Properties predicted by machine learning (not simulated directly).

When Tl3Ga9O2Te13 (P-6) is calculated with ML-DD-r2SCANH with spin-orbit coupling, the estimated E$_g$ is 1.44 eV.
We ran ML-HSEsol on triclinic ordered Na$_2$Hg$_{0.125}$Cd$_{0.875}$SiS$_4$ (P$\bar{1}$, #2) and found that its estimated E$_g$ is 3.32 eV.
We ran ML-DFT-HSE06 on monoclinic CsAlBiH (P2$_1$/c, #14) and found that its estimated E$_g$ is 1.72 eV.
When C8H28Cu2N12O6S6 (P-1) is calculated with ML-DFT-HSE06, the estimated E$_g$ is 3.12 eV.
When FeCo2ScN (P4/mmm) is calculated with ML-DFT-HSE06, the estimated E$_g$ is 0.00 eV.
When NaYAlVN4 (I-4) is calculated with ML-DFT-HSE06, the estimated E$_g$ is 3.14 eV.
We ran ML-DFT-HSE06 on tetragonal K$_3$Cu$_3$NiF$_{11}$ (I4/mcm, #140) and found that its estimated E$_g$ is 4.12 eV.
When monoclinic KMn$_3$Mo$_2$O$_4$F$_8$ (P2$_1$, #4) is calculated with ML-DFT-HSE06, the estimated E$_g$ is 2.67 eV.